Estimated by a model fitted to DFT

Fm-3m Co2MnGa(110) on P63/mmc Mg(0001) by surrogate r2SCAN+rVV10 → work of separation 2.47 J/m²
SiO$_2$(001) [I-42d]/OsP$_2$(010) interface by surrogate r2SCAN+rVV10 → work of separation 1.67 J/m²